# Predictions of a model fitted to DFT for real and hypothetical materials (not calculations)

Calculations on Fe5MgO7F [R3m, rhombohedral] with ML-r2SCAN+U yield a saturation magnetisation μ_0M_s of 0.153 T.

Calculations on Cu2MnIn3Cl9 [P4mm, tetragonal] with ML-r2SCAN+U+rVV10 yield a saturation magnetisation μ_0M_s of 0.009 T.

Calculations on RuCa3Se5 [P-1, triclinic] with ML-DFT-r2SCAN yield a saturation magnetisation μ_0M_s of 0.001 T.

Calculations on Ti3Mn2Sc [P4/mmm] with ML-DFT-r2SCAN yield a saturation magnetisation μ_0M_s of 0.168 T.